Estimates, from a fitted model

ML-estimated band gap energy [eV]:
K2In3CuSe5.8S0.2 is 1.6
K4 O5 Te1 is 3.3
Cu0.97Ba0.03F2 is 3.7
Sn2SbSe2Br3 [Cmcm] is 1.7
Li3WNO3 is 4.3
LiBiSe2 is 0.21
Ge1 K2 Na2 Se4 is 2.4
B5.85In0.15As is 3.2